Crystal	Symmetry	Functional	Density [g/cm³]
tetragonal Mg-Ta-Ag-Pt compound Mg2Ta5Ag3Pt5	P-4m2	ML-r²SCAN	14.6
PbCd2Cl6	C2/m	ML-GGA-PBEsol	4.41
hexagonal Y7Sc2Si4Ag6Ir4	P-62m	ML-r²SCAN	8.04
Sr3Mg13MnIr2Rh	P4mm	ML-r²SCAN	3.91